Estimated by a model fitted to DFT

estimated r2SCAN+rVV10 gives the zabuyelite-structured Li₂CO₃(001)–Pt₃Sn(111) interface (remark: this method failed a lab check: a work of adhesion's change between two substrates) a work of separation of 0.45 J/m².
estimated r2SCAN+rVV10 predicts that FePt(001) covered by YSe(100) has a work of separation of 2.16 J/m².